Crystal; Functional; Predicted band gap of In0.625Al0.375As [eV]
InAlAs (In content 62.5%)/Hg0.4375Zn0.5625S0.4375Se0.4375Te0.125 interface on InP(001); ML-HSE06 with spin–orbit coupling; 1.16